Throughout this document, values are a machine-learned model's estimates of what the named functional would produce, not calculations or measurements. Some random noise has been added.

For the binding energy (separated minus paired, all defects neutral) of N occupying one Mo site and the H adatom side by side in 1L-MoTe$_{2}$, ML-estimated HSE06 hybrid DFT yields 2.49 eV.
If you need the pairing energy (positive = bound) for neutral pair from neutral constituents for the Re-N pair (Re_In–N_i) in ZB InP, ML-estimated HSE06 hybrid DFT gives 1.81 eV.
For the complex binding energy (neutral defects, > 0 is attractive) of a Ce-site vacancy complexed with a Cl atom occupying an O lattice site in ceria (CeO2), ML-estimated HSE06 hybrid DFT yields about 3.8 eV.
Checked the ML-estimated HSE06 hybrid DFT binding energy (positive if they attract) (between neutral defects) for the Al_i–Mg_Zr pair in ordered Hf0.5Zr0.5O2 (Pc, an ordered alloy) and got about 6.5 eV.
Turning to Pt on Si's site next to interstitial Fe in ZrSiO4 (I41/amd), the ML-estimated HSE06 hybrid DFT binding energy (positive if they attract) (between neutral defects) amounts to 5.71 eV.
Result for the Mn_Ti-Y_Ti complex in antiferrodistortive strontium titanium oxide, ML-estimated HSE06 hybrid DFT level, pairing energy for neutral defects (> 0 is attractive): about 0.4 eV.
The ML-estimated r²SCAN+rVV10 relaxed work of separation for the Co(0001)/Ta-ended tungsten carbide-structured TaN(10-11) junction incorporating 6.4e14 atoms/cm² of C (remark: this method has passed no lab check, and failed one on pairs that react) is about 4.4 J/m^2.
The ML-estimated HSE06 hybrid DFT functional places the binding energy (positive if they attract) (between neutral defects) for a defect pair of a substitutional Ta impurity and the Hf interstitial in Si at 1.92 eV.
For the film-substrate work of separation (including relaxation, with the impurity remaining on the surface where it is more stable) for a film of Ru(0001) on V-ended VB$_{2}$(0001) with 3.7e14 atoms/cm² of Cr at the interface (remark: this method has passed no lab check, and failed one on pairs that react), the ML-estimated r²SCAN+rVV10 value is about 4.73 J/m^2.
We consider a defect pair of substitutional Co and substitutional vanadium in Si-I, for which the ML-estimated HSE06 hybrid DFT pair binding energy for neutral defects (energy cost of separating the pair) is 3.0 eV.
ML-estimated HSE06 hybrid DFT predicts the defect-pair binding energy for one Sb atom in place of a host S atom and substitutional Bi on the S site side by side in 1L-MoS$_{2}$ (remark: all defects neutral) to be 0.4 eV.
Note on a vacancy with two In on neighbouring lattice sites in diamond cubic elemental silicon with the H_i defect attached: attachment energy (one extra neutral interstitial joining a neutral cluster, positive if bound) with ML-estimated HSE06 hybrid DFT is 2.51 eV.
Question: For the vacancy-dopant cluster P4V in Ge (germanium) after capturing interstitial C, what is the trapping energy (energy released when the neutral cluster binds one more neutral interstitial) in ML-estimated HSE06 hybrid DFT? Answer: about 1.60 eV.
The short answer is that the ML-estimated HSE06 hybrid DFT binding energy (positive if they attract) (between neutral defects) for the complex formed by a Ga-for-Si substitution and the Al interstitial (Ga_Si–Al_i) in sinoite (N2OSi2) is 6.0 eV.
In the ML-estimated r2SCAN meta-GGA description of Os(0001) bonded to CaF$_{2}$(111) with N impurities at 9.0e14 cm⁻² in between (remark: not checked against measurements), the separation energy per unit area (after relaxation, impurity kept on the side that minimizes the energy) is 0.2 J/m^2.
Using ML-estimated r2SCAN meta-GGA, we find that the segregation energy per dopant atom for a substitutional Si atom at the interface of Ge(110) with an overlayer of C$_{49}$-TiSi$_{2}$ (remark: an idealized interface) is about -0.3 eV.
